# Output of a DFT surrogate for real and hypothetical materials (not calculations)

Ga₀.₃₁₂₅Al₀.₆₈₇₅As/GaAs heterojunction, strained to GaAs₀.₆₂₅P₀.₃₇₅ (001)
functional: ML-HSE06 with spin–orbit coupling
remark: this method failed a lab check
ΔEc (GaAs relative to Al₀.₆₈₇₅Ga₀.₃₁₂₅As): -0.05 eV

Si0.125Ge0.875/Hg0.0625Mg0.9375S on Ge(110)
functional: ML-HSE06 with spin–orbit coupling
remark: this method failed a lab check
ΔEc (Hg₀.₀₆₂₅Mg₀.₉₃₇₅S relative to Si₀.₁₂₅Ge₀.₈₇₅): 0.17 eV

GaAs/Ga₀.₃₇₅In₀.₆₂₅As heterojunction, strained to GaAs (001)
functional: ML-HSE06 with spin–orbit coupling
remark: this method failed a lab check
ΔEc (In₀.₆₂₅Ga₀.₃₇₅As relative to GaAs): -0.47 eV

GaSb/Ga₀.₂₅In₀.₇₅As heterojunction, strained to ZnTe (001)
functional: ML-HSE06 with spin–orbit coupling
remark: this method failed a lab check
ΔEc (In₀.₇₅Ga₀.₂₅As relative to GaSb): -0.91 eV

In₀.₁₈₇₅Al₀.₆₂₅Ga₀.₁₈₇₅As/InP₀.₄₃₇₅As₀.₅₆₂₅ heterojunction, strained to AlAs₀.₆₂₅P₀.₃₇₅ (001)
functional: ML-HSE06 with spin–orbit coupling
remark: this method failed a lab check
ΔEc (InAs₀.₅₆₂₅P₀.₄₃₇₅ relative to In₀.₁₈₇₅Al₀.₆₂₅Ga₀.₁₈₇₅As): -0.62 eV

ZnTe/Zn₀.₅Cd₀.₃₁₂₅Mg₀.₁₈₇₅Te heterojunction, strained to Al₀.₁₂₅Ga₀.₈₇₅Sb (110)
functional: ML-HSE06 with spin–orbit coupling
remark: this method failed a lab check
ΔEc (Zn₀.₅Cd₀.₃₁₂₅Mg₀.₁₈₇₅Te relative to ZnTe): -0.10 eV

Ga₀.₅₆₂₅In₀.₄₃₇₅As/GaAs heterojunction, strained to GaAs₀.₅₅P₀.₄₅ (110)
functional: ML-HSE06 with spin–orbit coupling
remark: this method failed a lab check
ΔEc (GaAs relative to In₀.₄₃₇₅Ga₀.₅₆₂₅As): 0.40 eV

Ga₀.₈₇₅In₀.₁₂₅Sb/GaSb₀.₈₁₂₅As₀.₁₈₇₅ heterojunction, strained to GaAs (001)
functional: ML-HSE06 with spin–orbit coupling
remark: this method failed a lab check
ΔEc (GaAs₀.₁₈₇₅Sb₀.₈₁₂₅ relative to In₀.₁₂₅Ga₀.₈₇₅Sb): 0.11 eV